Approximate values: calculated results with some random noise added.

For the Ec(In0.5Al0.5P) - Ec(In0.5Ga0.5P) of the In0.5Al0.5P-on-In0.5Ga0.5P(001) heterointerface, approximate r2SCAN yields 0.3 eV.
The table lists the approximate HSE06 Ec(Ge) - Ec(Si0.25Ge0.75) for the interface of Ge on Si0.25Ge0.75(001) (remark: the alloy is an ordered stand-in) as 0.03 eV.
Evaluating the Ec(Al0.25Ga0.75N) - Ec(GaN) for the Al0.25Ga0.75N-on-GaN(0001) heterointerface with approximate HSE06 gives 0.20 eV.
Checked the approximate HSE06 Ec(Si) - Ec(Si0.75Ge0.25) for the interface of Si on Si0.75Ge0.25(001) (remark: the alloy is an ordered stand-in) and got about -0.03 eV.
Here the Ec(Ge) - Ec(Si) for the junction formed by a layer of Ge on (111)-oriented Si is given by approximate r2SCAN as 0.4 eV.
Next is the AlAs-on-GaAs(001) heterointerface, where approximate r2SCAN puts the Ec(AlAs) - Ec(GaAs) at 0.45 eV.
The entry for the Si0.5Ge0.5/Si(111) interface (remark: the alloy is an ordered stand-in) records the approximate r2SCAN Ec(Si0.5Ge0.5) - Ec(Si) as about 0.01 eV.
In this work, the Ec(Si0.5Ge0.5) - Ec(Si) for the Si0.5Ge0.5/Si(001) interface (remark: the alloy is an ordered stand-in) at the approximate r2SCAN level is 0.07 eV.
Applied to the interface of GaAs on Ge(110), approximate HSE06 gives the Ec(GaAs) - Ec(Ge) as 0.02 eV.
At the approximate r2SCAN level, the Ec(In0.5Al0.5As) - Ec(In0.5Ga0.5As) for the interface of In0.5Al0.5As on In0.5Ga0.5As(001) is about 0.6 eV.
